# Output of a DFT surrogate for possibly hypothetical materials (not first-principles results)

We ran ML-r²SCAN+rVV10 shifted to the HSE06 gap on Rb$_{2}$Mg$_{2}$CuH$_{6}$I [P$\bar{1}$] and found that its index of refraction n for 589 nm light is 1.86.